Calculated results with some random noise added

Within approximate HSE06, a complex of a Sc_Hf substitution and scandium at a hafnium site in HfZrO4 (Pc) (an ordered alloy) is found to have a binding energy in the neutral charge state of 1.1 eV.
Al on C's site next to P on C's site in C (Fd-3m) was studied in approximate HSE06, where its binding energy (positive if they attract) (Al_C(-1) + P_C(0) + e⁻ → Al_C–P_C(-2)) equals -1.08 eV.